Estimated by a model fitted to DFT

Calculations on the NdB3O6(10-1)/KNbO3(100) interface with ML-r²SCAN+rVV10 yield an ideal work of separation of 0.6 J m-2. Calculations on Fm-3m Al(111) on Fm-3m Cs2PtCl6(100) with ML-r²SCAN+rVV10 (remark: this method failed a lab check: work of separation) yield an ideal work of separation of 0.2 J m-2. With ML-r²SCAN+rVV10, we obtain for Fm-3m LaSe(100) on C2/m Ni3Sn4(100) an ideal work of separation of 1.9 J m-2. With ML-r²SCAN+rVV10, we obtain for the Cu(110)/NdHg(111) interface an ideal work of separation of 2.4 J m-2. Calculations on Fm-3m YSe(100) on Fddd TiSi2(010) with ML-r²SCAN+rVV10 yield an ideal work of separation of 1.5 J m-2. Calculations on the NiSi(001)/FeP2(010) interface with ML-r²SCAN+rVV10 (remark: this method failed a lab check: work of separation) yield an ideal work of separation of 3 J m-2. With ML-r²SCAN+rVV10, we obtain for the HfMo2(110)/TiB2(10-11) interface an ideal work of separation of 4.5 J m-2. With ML-r²SCAN+rVV10, we obtain for the Cu3Ge(001)/TiRu(110) interface an ideal work of separation of 3.5 J m-2.